Machine-learning estimates, not calculations

{"compound": "ZnO", "space_group": "#186", "system": "Zn-vacancy-assisted migration of Zn-site Fe, wurtzite, charge state +1", "method": "surrogate r²SCAN", "migration barrier [eV]": 1.61}
{"compound": "Si3N4", "space_group": "#176", "system": "interstitial Be diffusion, β-phase, charge state 0", "method": "surrogate HSE", "migration barrier [eV]": 0.59}